We used a machine-learned model to estimate what the named method would give for every value below; these are not calculations or measurements. Some random noise has been added.

Here the pair stabilization energy (energy saved by combining two neutral defects into a neutral complex) for 1L-MoS₂ with one Si atom in place of a host Mo atom sitting right next to As on the S sublattice is given by estimated hybrid DFT (HSE06) as about 0.3 eV.
The estimated hybrid DFT (HSE06) E_bind (positive means attraction) for neutral pair from neutral constituents for a Ca-for-Al substitution paired with a H-for-O substitution in θ-alumina (C2/m, no. 12) is about 1.2 eV.
In the case of a Pd_Al-S_i pair in wurtzite aluminium nitride (P6_3mc, hexagonal), the binding energy (positive if they attract) (between neutral defects) from estimated hybrid DFT (HSE06) is about 3.7 eV.
Entry for the Mo$_{\mathrm{Ga}}$–C$_{\mathrm{i}}$ center in zinc-blende GaP (F$\bar{4}$3m): estimated hybrid DFT (HSE06) binding energy E$_b$ for neutral pair from neutral constituents (energy released on pairing) = 2.7 eV.
We consider the complex formed by a S interstitial defect and a Ni interstitial defect in bixbyite diindium trioxide, for which the estimated hybrid DFT (HSE06) pairing energy (> 0 is attractive) for neutral pair from neutral constituents is 2.3 eV.
In the estimated hybrid DFT (HSE06) description of silicon at the oxygen position next to a nitrogen interstitial defect in cubic indium oxide, the E_bind (energy cost of separating the pair) for neutral pair from neutral constituents is 3.7 eV.
The short answer is that the estimated hybrid DFT (HSE06) pair binding energy (isolated defects minus complex) for neutral pair from neutral constituents for Mg on La's site next to interstitial Li in hexagonal La2O3 (P-3m1) is about 5.3 eV.
The pair binding energy (positive = bound) for neutral defects that estimated hybrid DFT (HSE06) assigns to a Pd interstitial adjacent to a Pd interstitial in α-quartz GeO2 is about 2.36 eV.
